{"formula": "Be on amorphous ZrO2 with 4.5 O/nm² between them", "xc": "ML-r2SCAN", "remark": "a learned potential made the glass", "unrelaxed work of separation [J/m²]": 3.53}
{"formula": "1L-MoS2 contacted by PdBi2", "xc": "ML-r²SCAN+rVV10 with HSE06 band edges", "remark": "this method failed a lab check", "electron barrier [eV]": 0.24}